All results below come from a machine-learned surrogate that estimates what the named method would give; none is a calculation or measurement. Some random noise has been added.

Surrogate r2SCAN | B-ended TiB2(0001) (aluminium diboride structure) covered first with 7.2e14 atoms/cm² of B and then with Os(0001) (remark: not checked against measurements) | relaxed interfacial work of separation | about 2.84 J/m²
Next is Zr at an interstitial site trapped at a vacancy left by a missing O atom in hexagonal La2O3, where surrogate HSE06 puts the association energy (energy released on pairing, with all species neutral) at 0.68 eV.
According to surrogate r2SCAN, the relaxed work of separation (cost per unit area of detaching the film, with the impurity on the more favourable face) for the TiN(001)/BaO-ended BaTiO3(001) (cubic perovskite structure) junction incorporating H at 10.1 atoms per nm² (remark: not checked against measurements) equals 0.1 J/m2.
Using surrogate r2SCAN+rVV10, we find that the work of separation for the Fe(110)/HfC(001) (rock salt structure) interface with C at 10.7 atoms per nm² (remark: this method has passed no lab check, and failed one on pairs that react) is 3.3 J/m2.
Entry for the Ti2Pd/SiGe(001) heterointerface hosting the Sb_Si substitutional defect (remark: an idealized interface): surrogate r2SCAN dopant segregation energy (best interface site relative to the semiconductor interior, negative if the interface is preferred) = about -0.9 eV.
When Ce(001) in contact with Ta2C(01-11) (anti-CdI2 structure) across an interface containing S at a dose of 6.7e14 cm^-2 (remark: this method has passed no lab check, and failed one on pairs that react) is treated with surrogate r2SCAN+rVV10, the work of separation is 2.1 J/m².
Density functional theory with surrogate HSE06 puts the pair binding energy (neutral charge states, negative if unbound) for the Al vacancy immediately neighbouring Pt substituting for Al in LaAlO3 (R-3c) at 1.4 eV.
We consider Ca2In on Ge(110) with interstitial F at the interface (remark: an idealized interface), for which the surrogate r2SCAN solute segregation energy (energy with the dopant at its preferred interface site less that with it in the semiconductor) is -3.0 eV.
For reference, the surrogate r2SCAN+rVV10 relaxed work of separation (impurity left on the energetically preferred surface) for Sn(100) deposited over 4.4e14 atoms/cm² of C on MoN(0001) (δ-MoN structure) (remark: this method has passed no lab check, and failed one on pairs that react) is about 1.6 J/m².
Checked the surrogate r2SCAN segregation energy (best interface site versus semiconductor bulk, negative values favour pile-up) for the Ru interstitial at the interface that Si(001) forms with Ni2In3 (remark: an idealized interface) and got -1.9 eV.
For a complex of a single Sn atom replacing Ca and O substituting for F at nearest-neighbour separation in fluorite CaF2, the binding energy (neutral pair relative to its separate neutral parts, positive if bound) at the surrogate HSE06 level of theory is 6.73 eV.
For Se on a host lattice site sitting between the NbB (relaxed from COD 1511254) film and the Si(111) surface (remark: an idealized interface), we find the surrogate r2SCAN segregation energy (final minus initial energy as the dopant leaves the semiconductor interior for the best interface site) to be -2.5 eV.
